Machine-learning estimates, not calculations

ML-estimated r2SCAN+rVV10 gives Pnma CaTiO3(010) on P-4m2 Ga2AsP(112) [zincblende (110)] an ideal work of separation (W_sep) of 0.54 J/m2. ML-estimated r2SCAN+rVV10 predicts that P-6m2 MoP(10-10) on P-62m Pd2Si(0001) has an ideal work of separation (W_sep) of 2.57 J/m2.